| compound | symmetry | system | theory | remark | transition level above valence band (0/-1) [eV] |
|---|---|---|---|---|---|
| FeLi6MgO17Si6 | #63 | cobalt substituting for lithium | ML-r2SCAN with HSE06 band edges | further charges may be stable | 4.5 |